Estimates from a network trained on simulations for possibly hypothetical materials (not simulated directly)

Within ML-r2SCAN+rVV10, Li₂WO₄·H₂O [P2₁] (remark: without LO-TO splitting) is found to have a highest-frequency Γ mode without LO–TO splitting of 3564 cm^-1. Within ML-r2SCAN meta-GGA, TaMnCoAl [F4̄3m] (remark: without LO-TO splitting) is found to have a highest-frequency Γ mode without LO–TO splitting of 354 cm^-1. YZr₃C₂O₂ [R3̄m] was studied in ML-r2SCAN meta-GGA (remark: without LO-TO splitting), where its highest-frequency Γ mode without LO–TO splitting equals 598 cm^-1. ZrMo₂₁Se₄S₁₄ [Amm2] was studied in ML-r2SCAN meta-GGA (remark: without LO-TO splitting), where its highest-frequency Γ mode without LO–TO splitting equals 432 cm^-1.